| Compound | Functional | Interfacial energy per unit area (γ_int) [J/m2] |
|---|---|---|
| GaN(10-10) covered by Y3Ge5 | ML-r2SCAN meta-GGA | 0.47 |